{"compound": "olivine-type Mg2SiSe4", "method": "ML-DFT (r2SCAN)", "static dielectric constant ε0": 9.8}
{"compound": "ZnSb2WO6", "space_group": "R3", "method": "ML-r2SCAN+U and HSE06", "static dielectric constant ε0": 19.4}
{"compound": "Ca3ZnO4 (calcium zinc oxide)", "space_group": "R-3m", "method": "ML-DFT (r2SCAN)", "static dielectric constant ε0": 24.6}
{"compound": "NaMn2FeO4 (sodium manganese iron oxide)", "space_group": "Pmn21", "method": "ML-r2SCAN+U+rVV10 and HSE06", "static dielectric constant ε0": 8.3}
{"compound": "Bi2Te4P4PbS20", "space_group": "P-1", "method": "ML-hybrid DFT (HSE06)", "static dielectric constant ε0": 21.6}
{"compound": "Cs3VCl7 (cesium vanadium chloride)", "space_group": "P4/mbm", "method": "ML-r2SCAN+rVV10 and HSE06", "static dielectric constant ε0": 7.6}
{"compound": "Li3Ta3O6(BO3)2", "space_group": "P21", "method": "ML-DFT (r2SCAN)", "static dielectric constant ε0": 26.6}
{"compound": "CdSe (cadmium selenide)", "space_group": "F-43m", "method": "ML-DFT (r2SCAN)", "static dielectric constant ε0": 10.1}